Estimated by a model fitted to DFT

According to ML-predicted r2SCAN+rVV10, a P63/mmc Sr (0001)/Pm-3m CsBr (110) stack (remark: this method failed a lab check: work of separation) has a work of separation of 0.28 J/m².
At the ML-predicted r2SCAN+rVV10 level, a Fd-3m TiW (100) [bcc (100)]/F-43m ZrCoBi (100) stack (remark: this method failed a lab check: work of separation) shows a work of separation of 3.29 J/m².
According to ML-predicted r2SCAN+rVV10, a Pm-3m Pd3Sn (100)/P63/mmc PdTe (10-10) stack has a work of separation of 2.21 J/m².
At the ML-predicted r2SCAN+rVV10 level, a Fddd TiSi2 (111)/Fm-3m BaO (100) stack (remark: this method failed a lab check: work of separation) shows a work of separation of 1.1 J/m².
According to ML-predicted r2SCAN+rVV10, the Sr-terminated SrZrO3 (010)–Pt (001) interface (remark: this method failed a lab check: a work of adhesion's change between two substrates) has a work of separation of 1.52 J/m².
At the ML-predicted r2SCAN+rVV10 level, a P-3m1 Ge2As2Te5 (0001)/R-3m RbTmO2 (0001) stack shows a work of separation of 0.32 J/m².
According to ML-predicted r2SCAN+rVV10, Im-3m Li(100) on Immm Li2PdO2(011) (remark: this method failed a lab check: work of separation) has a work of separation of 1.13 J/m².
At the ML-predicted r2SCAN+rVV10 level, a Pnma CsPbBr3 (010)/Fd-3m Ge (110) stack shows a work of separation of 0.59 J/m².